Machine-learning estimates, not calculations

Ni3Si(110)/ZnSnF6(01-12) by surrogate r²SCAN+rVV10 (remark: this method failed a lab check: work of separation) → interfacial work of separation 0.9 J/m²